Values estimated by a neural network

junction between β-Al0.5In0.25Ga1.25O3 and β-AlInxGa1−xO3 (x = 0.25), strained to β-In0.5Ga1.5O3 (010)
functional: an ML model of a dielectric-dependent hybrid+SOC
remark: this method failed a lab check
hole barrier from the first layer into the second: 0.18 eV

tetragonal AgYSb2 (P4/nmm), Sb diffusion via vacancies, path: the easiest
functional: ML-r2SCAN on a learned potential's paths
migration barrier: 0.68 eV

tetragonal PbZn2Se4 (I-4), Pb-site vacancy
functional: ML-r2SCAN+rVV10 with HSE06 band edges
remark: further charges may be stable
transition level above valence band (0/-1): 0.98 eV

hexagonal CaNa2Si3B3 (P63/mcm), Ca diffusion via vacancies, path: the easiest
functional: ML-r2SCAN on a learned potential's paths
migration barrier: 1.69 eV

NdY2MoRhO9 (Cmcm)
functional: ML-r2SCAN+U and HSE06
static dielectric constant: 24.8

CsSiSbPO7F (P21)
functional: ML-r²SCAN
static dielectric constant: 6.33

orthorhombic Sn3BaS4 (Cmcm)
functional: ML-r2SCAN+rVV10
electron effective mass: 0.30 m_e

YVO4 (Cmcm), O vacancy
functional: ML-DD-RSH-CAM
remark: further charges may be stable
transition level above valence band (+1/0): 4.98 eV

monoclinic TaCa2K3H12 (Cc)
functional: ML-r²SCAN
electron effective mass: 1.74 m_e

amorphous BaO–TiO2 (64 mol% BaO, 36 mol% TiO2)
functional: ML-r2SCAN+rVV10
remark: a learned potential made the glass
density: 4.92 g/cm³

(111)-oriented cubic ScBi3O6 surface (Ia-3), from the bulk band edges
functional: ML-r²SCAN
ionization potential: 5.20 eV

tetragonal Cu9Fe2Nb (P4/mmm)
functional: ML-r²SCAN
plasma frequency: 3.10 eV

amorphous Ta83Zr10Hf7 oxide
functional: ML-r2SCAN with HSE06's shift
remark: a learned potential made the glass; this method failed a lab check
estimated Tauc gap: 4.69 eV

tetragonal ZnY2BaO5 (I4/mcm)
functional: ML-r2SCAN, quasi-harmonic to first order
mean linear thermal expansion at 300 K by r2SCAN: 12.3 10⁻⁶/K

rhombohedral InSiTe (R-3m), I incorporated on the Te sublattice
functional: ML-r2SCAN+rVV10 with HSE06 band edges
remark: further charges may be stable
transition level above valence band (+1/0): 0.86 eV

Mo2B (211)/ZnTiO3 (0001) contact
functional: ML-r2SCAN+rVV10 with HSE06 band edges
remark: this method failed a lab check
electron barrier: 1.12 eV